Neural-network predictions for materials that may not exist (not first-principles results)

[ML-r²SCAN with spin–orbit coupling] Y3Ge2P3S15 (space group No. 142): spin-orbit-induced spin splitting in the valence band = 0.00 meV